Rough figures, taken from calculations and perturbed at random.

Result for interstitial H at the In$_{0.25}$Ga$_{0.75}$N/GaN(0001) interface (2.85×10¹⁴ atoms/cm²), approximate r²SCAN level, interfacial interstitial energy relative to the main interface site: about 0.04 eV.
In the approximate r²SCAN description of interstitial F at the Al$_{0.25}$Ga$_{0.75}$As/GaAs(001) interface (1.56×10¹⁴ atoms/cm²), the interfacial interstitial energy relative to the main interface site is -0.02 eV.
When iron substituted for aluminum or gallium at the interface between AlAs and the GaAs(001) substrate (1.56×10¹⁴ atoms/cm²) is treated with approximate HSE06, the relative energy (Al site in bulk-like AlAs vs. main interface site) is 0.01 eV.
Our approximate r²SCAN estimate of the energy relative to the main interface site (P site, third atomic layer of In$_{0.5}$Ga$_{0.5}$P) for antimony occupying the phosphorus site at the boundary between the In$_{0.5}$Al$_{0.5}$P layer and the underlying In$_{0.5}$Ga$_{0.5}$P(001) (1.55×10¹⁴ atoms/cm²) is about 0.07 eV.
Evaluating the relative energy (As site in bulk-like GaAs vs. main interface site) for P in place of As at the interface of AlAs on GaAs(001) (1.56×10¹⁴ per cm²) with approximate r²SCAN gives 0.1 eV.
What does approximate r²SCAN give for the site energy when replacing nitrogen in the second atomic layer of GaN, with the main interface site taken as zero of C in place of N at the interface of In0.25Ga0.75N on GaN(0001) (2.85×10¹⁴ per cm²)? about 0.15 eV.
The table lists the approximate r²SCAN E(Si site, 1st atomic layer of Si) − E(main interface site) for substitutional Sb on Ge or Si sites at the Ge/Si(110) interface (1.59×10¹⁴ atoms/cm²) as 0.08 eV.
The predicted energy change on moving the impurity from the main interface site to the gallium site in the eighth atomic layer of GaAs for Sc in place of Al or Ga at the interface of Al0.5Ga0.5As on GaAs(001) (1.56×10¹⁴ per cm²), using approximate r²SCAN, is about 0.1 eV.
The approximate r²SCAN functional places the energy on the substitutional site in the fourth atomic layer of Ge relative to the main interface site for Zn substituting for Ge at the interface between GaAs and the Ge(110) substrate (1.46×10¹⁴ atoms/cm²) at about 0.2 eV.
Turning to Te in place of Ge at the interface of GaAs on Ge(110) (1.46×10¹⁴ per cm²), the approximate r²SCAN E(Ge site, 1st atomic layer of Ge) − E(main interface site) amounts to about 0.0 eV.
[approximate r²SCAN] The relative energy (In site in bulk-like In$_{0.5}$Ga$_{0.5}$As vs. main interface site) for Mg_Al, Mg_Ga or Mg_In at the In$_{0.5}$Al$_{0.5}$As/In$_{0.5}$Ga$_{0.5}$As(001) interface (1.44×10¹⁴ atoms/cm²) is about 0.1 eV.
